Neural-network predictions:

Sc₂SeRh₅B₂(221) (space group P4/mbm) / ML-r²SCAN / surface energy 1.7 J/m2
tungsten dioxide (111)/nickel (111) interface / ML-r2SCAN+rVV10 (remark: this method failed a lab check) / work of separation 2.2 J/m²
InAs₀.₃₁₂₅P₀.₆₈₇₅/Hg₀.₁₂₅Zn₀.₃₁₂₅Mg₀.₅₆₂₅S₀.₁₂₅Se₀.₈₇₅ heterostructure grown on InP(001) / ML-HSE06 + spin-orbit coupling (remark: this method failed a lab check) / hole barrier from the first layer into the second 0.9 eV
amorphous silicon tantalum boron oxynitride (Ta/(Si+Ta+B) = 0.2, B/(Si+Ta+B) = 0.08, N/(N+O) = 0.09) / ML-r2SCAN+rVV10 (remark: a learned potential made the glass) / Young's modulus 73 GPa
Bi2CoPdO6 (space group P4212) / ML-r2SCAN+U / shear modulus 44 GPa
Li₄AsNb₃O₁₂ (space group R3), Sn substituting for Nb / ML-r2SCAN with HSE06 band edges (remark: further charges may be stable) / transition level above valence band (+1/0) 0.8 eV
HgCd₂AsI₃(010) (space group Pmm2) / ML-r2SCAN+rVV10 / surface energy 0.2 J/m2
Zr₂O₃ (space group Pnma) / ML-r²SCAN / electronic permittivity by r2SCAN 13
largely disordered La₃Be/amorphous zirconia interface / ML-r²SCAN (remark: a learned potential made the glass) / unrelaxed work of separation 4.2 J/m²
zirconium trisulfide monolayer/antimony (011̄2) interface / ML-r2SCAN+rVV10 / unrelaxed work of separation 0.3 J/m²
KRbNa2TaSnSe7 (space group P-1) / ML-r2SCAN+rVV10 / hole mass 3 m_e
Eu2GeBi2O8 (space group Pbcn) / ML-HSE / predicted band gap 2.8 eV